Learned estimates of DFT results for possibly hypothetical materials (not first-principles results).

With ML-r2SCAN with HSE06's shift, we obtain for melt-quenched amorphous titanium scandium oxide (Ti0.84Sc0.16O1.92) (remark: a learned potential made the glass; this method failed a lab check) an estimated Tauc band gap of 4.07 eV.